Machine-learning estimates for known or invented materials

formula  symmetry  system  functional  remark  result
amorphous Si21Sb12Se67  -  -  an ML model of a learned potential  -  ρ 3.78 g/cm^3
Pd2S (palladium sulfide)  Pnma  (001) surface  an ML model of the study of adsorption in HSE06 (starting from r2SCAN+rVV10's structures)  -  adsorption energy E_ads of CO calculated with the HSE06 hybrid functional -1.11 eV
DyLi2As2 (dysprosium lithium arsenide)  P4/nmm  (112) surface  ML-RPBE  -  adsorption energy of atomic oxygen at the GGA-RPBE level -0.59 eV
amorphous In0.7Lu0.3O0.91N0.39/GaN  -  -  ML-r2SCAN with hybrid band edges  a learned potential made the glass; this method failed a lab check  conduction band offset (In0.7Lu0.3O0.91N0.39 minus GaN) -1.19 eV